Calculated results with some random noise added

[approximate HSE06] diamond cubic Si (Fd-3m), Al on Si's site next to Pt on Si's site: (0/+) charge transition level above the VBM = 0.21 eV